Calculated results with some random noise added

Al on Ge's site next to In on Ge's site in diamond-cubic Ge (Fd-3m) was studied in approximate HSE06, where its binding energy E_b (energy released on pairing) for (Al(Ge)-In(Ge))[2-] formed from Al(Ge)[-] + In(Ge)[-] equals -0.07 eV.

A substitutional titanium impurity at the hafnium site adjacent to nitrogen at an interstitial site in monoclinic hafnium oxide was studied in approximate HSE06 (remark: Ti_Hf–N_i can rearrange into a lower defect; N_i can rearrange into a lower defect), where its binding energy E_b (energy released on pairing) for (Ti(Hf)-Nᵢ)[2+] formed from Ti(Hf)[0] + Nᵢ[2+] equals 1.13 eV.

A substitutional calcium impurity at the gallium site adjacent to fluorine at an interstitial site in gallium nitride was studied in approximate HSE06 (remark: Ca_Ga–F_i(+1) can rearrange into a lower defect; Ca_Ga–F_i can rearrange into a lower defect; F_i can rearrange into a lower defect), where its binding energy E_b (energy released on pairing) for (Ca(Ga)-Fᵢ)[+] formed from Ca(Ga)[0] + Fᵢ[+] equals 0.57 eV.

A substitutional fluorine impurity at the oxygen site adjacent to a substitutional gallium impurity at the aluminum site in theta-alumina (C2/m) was studied in approximate HSE06, where its binding energy E_b (energy released on pairing) for (F(O)-Ga(Al))[+] formed from F(O)[+] + Ga(Al)[0] equals -0.01 eV.

A substitutional carbon impurity at the oxygen site adjacent to a substitutional tin impurity at the indium site in cubic indium oxide was studied in approximate HSE06 (remark: C_O–Sn_In(+5) may not be converged; the host may rearrange around C_O(+4)), where its binding energy E_b (energy released on pairing) for (C(O)-Sn(In))[5+] formed from C(O)[4+] + Sn(In)[+] equals -0.69 eV.

Within approximate HSE06, a substitutional silicon impurity at the boron site adjacent to a substitutional silicon impurity at the boron site in hexagonal boron nitride (remark: Si_B–Si_B(-2) has rearranged away from the named sites) is found to have a binding energy E_b (energy released on pairing) for (Si(B)-Si(B))[2-] formed from Si(B)[-] + Si(B)[-] of 0.36 eV.

Fe on Ga's site next to interstitial H in β-Ga2O3 (C2/m) was studied in approximate HSE06, where its binding energy E_b (energy released on pairing) for Fermi level at the host's own trapped hole's level equals -0.34 eV.

A substitutional silicon impurity at the antimony site adjacent to a substitutional zinc impurity at the gallium site in gallium antimonide was studied in approximate HSE06, where its binding energy E_b (energy released on pairing) for (Si(Sb)-Zn(Ga))[2-] formed from Si(Sb)[-] + Zn(Ga)[-] equals -0.54 eV.

Nitrogen at an interstitial site adjacent to oxygen at an interstitial site in 4H-silicon carbide (P6₃mc) was studied in approximate HSE06 (remark: N_i–O_i can rearrange into a lower defect; the host may rearrange around N_i–O_i(+1); N_i can rearrange into a lower defect), where its binding energy E_b (energy released on pairing) for (Nᵢ-Oᵢ)[+] formed from Nᵢ[+] + Oᵢ[0] equals 1.99 eV.

Within approximate HSE06, boron on a lattice site adjacent to sulfur on a lattice site in carbon (Fd3̄m) is found to have a binding energy E_b (energy released on pairing) for (B(C)-S(C))[0] formed from B(C)[-] + S(C)[+] of 1.76 eV.

A substitutional scandium impurity at the aluminum site adjacent to an aluminum vacancy in aluminum nitride was studied in approximate HSE06 (remark: Sc_Al–v_Al can rearrange into a lower defect; v_Al can rearrange into a lower defect), where its binding energy E_b (energy released on pairing) for (Sc(Al)-V(Al))[0] formed from Sc(Al)[0] + V(Al)[0] equals -0.38 eV.

Within approximate HSE06, a substitutional carbon impurity at the oxygen site adjacent to an oxygen vacancy in ordered Hf₀.₅Zr₀.₅O₂ (Pc) (ordered alloy) is found to have a binding energy E_b (energy released on pairing) for (C(O)-V(O))[3+] formed from C(O)[+] + V(O)[2+] of 0.85 eV.

C on Si's site next to P on Ge's site in zinc-blende SiGe (F-43m) (an ordered alloy) was studied in approximate HSE06 (remark: C_Si–P_Ge(0) can rearrange into a lower defect; C_Si(0) can rearrange into a lower defect), where its binding energy E_b (energy released on pairing) for neutral pair from neutral constituents equals 0.26 eV.

A substitutional germanium impurity at the zirconium site adjacent to a substitutional titanium impurity at the zirconium site in monoclinic zirconia (P2₁/c) was studied in approximate HSE06 (remark: the host may rearrange around Ge_Zr–Ti_Zr(+2)), where its binding energy E_b (energy released on pairing) for (Ge(Zr)-Ti(Zr))[2+] formed from Ge(Zr)[+] + Ti(Zr)[+] equals 0.42 eV.

Al on Si's site next to F on O's site in Si2N2O (Cmc21) was studied in approximate HSE06 (remark: the host may rearrange around F_O(0)), where its binding energy E_b (energy released on pairing) for neutral pair from neutral constituents equals 5.11 eV.

Ca on La's site next to Ca on La's site in rhombohedral LaAlO3 (R-3c) was studied in approximate HSE06, where its binding energy E_b (energy released on pairing) for Fermi energy at the conduction band edge equals -0.35 eV.

Within approximate HSE06, a beryllium–oxygen divacancy in wurtzite beryllium oxide (P6₃mc) is found to have a binding energy E_b (energy released on pairing) for neutral pair from neutral constituents of 7.61 eV.

A substitutional copper impurity at the gallium site adjacent to hydrogen at an interstitial site in gallium arsenide was studied in approximate HSE06, where its binding energy E_b (energy released on pairing) for (Cu(Ga)-Hᵢ)[-] formed from Cu(Ga)[2-] + Hᵢ[+] equals 1.16 eV.

A substitutional nitrogen impurity at the oxygen site adjacent to a substitutional yttrium impurity at the lanthanum site in hexagonal lanthanum oxide (P3̄m1) was studied in approximate HSE06 (remark: the host may rearrange around N_O–Y_La(+5); N_O–Y_La(+5) may not be converged; the host may rearrange around N_O(+7); N_O(+7) may not be converged), where its binding energy E_b (energy released on pairing) for Fermi level at the host's own trapped hole's level equals 0.18 eV.

A substitutional gallium impurity at the silicon site adjacent to a substitutional tin impurity at the silicon site in α-quartz silica was studied in approximate HSE06 (remark: the host may rearrange around Ga_Si–Sn_Si(+1)), where its binding energy E_b (energy released on pairing) for (Ga(Si)-Sn(Si))[+] formed from Ga(Si)[+] + Sn(Si)[0] equals 0.5 eV.

Within approximate HSE06, sulfur on a lattice site adjacent to zinc on a lattice site in silicon is found to have a binding energy E_b (energy released on pairing) for (S(Si)-Zn(Si))[0] formed from S(Si)[+] + Zn(Si)[-] of 2.97 eV.

K on Sn's site next to K on Sn's site in α-SnO (P4/nmm) was studied in approximate HSE06, where its binding energy E_b (energy released on pairing) for neutral pair from neutral constituents equals 0.04 eV.

Within approximate HSE06, a substitutional nitrogen impurity at the oxygen site adjacent to an oxygen vacancy in C-type yttrium oxide (remark: N_O–v_O(+6) has rearranged away from the named sites; N_O–v_O(+6) may not be converged) is found to have a binding energy E_b (energy released on pairing) for (N(O)-V(O))[6+] formed from N(O)[4+] + V(O)[2+] of -2.22 eV.

Within approximate HSE06, F on O's site next to F on O's site in InGaZnO4 (P2/m) (an ordered alloy) is found to have a binding energy E_b (energy released on pairing) for neutral pair from neutral constituents of -0.19 eV.